Neither calculated nor measured, every value below is a machine-learned model's estimate of what the named method would find. Some random noise has been added.

As for interstitial hafnium next to interstitial zirconium in CuAu-I ordered InGaAs2 (an ordered alloy), the E_b for neutral pair from neutral constituents (positive if bound) with ML-HSE06 comes out at 0.6 eV.
Within ML-HSE06, the binding energy (positive if they attract) (between neutral defects) for the N self-interstitial adjacent to a Re substitutional on Ga in gallium nitride (GaN) comes to 2.50 eV.
[ML-HSE06] The Eb (positive = bound) for neutral pair from neutral constituents for vanadium on La's site next to Zn on Al's site in rhombohedral LaAlO3 (R-3c) is 4.0 eV.
For Zn on the Ga site next to Na on the Ga site (Zn_Ga–Na_Ga) in zinc blende GaP, ML-HSE06 gives the binding energy (positive if they attract) (between neutral defects) as 0.5 eV.
The binding energy (neutral pair from neutral constituents, energy released on pairing) that ML-HSE06 assigns to a complex of Br incorporated on the O sublattice and P incorporated on the O sublattice (BrO–PO) in o-HfO$_{2}$ (Pca2$_{1}$, #29) is about 3.5 eV.
For the complex binding energy for neutral defects (> 0 is attractive) for La on Ga's site next to interstitial N in InGaZnO4 (P2/m, an ordered alloy), the ML-HSE06 value is 0.45 eV.
According to ML-HSE06, the association energy (neutral pair from neutral constituents, > 0 is attractive) for the complex formed by tellurium on the arsenic site and cobalt in an interstitial position (Te(As)–Co(i)) in B3 AlAs equals 0.1 eV.
[ML-HSE06] The Eb (neutral defects, isolated defects minus complex) for the Br_S-Co_Zn complex in cubic zinc sulfide is 0.99 eV.
Applied to interstitial Cr next to interstitial N in rutile TiO2 (P42/mnm), ML-HSE06 gives the complex binding energy for neutral defects (positive = bound) as about 3.4 eV.
[ML-HSE06] The binding energy (positive if they attract) (between neutral defects) for a titanium atom occupying a zinc lattice site neighboring chlorine in an interstitial position (Ti_Zn–Cl_i) in B4 ZnO is 2.9 eV.
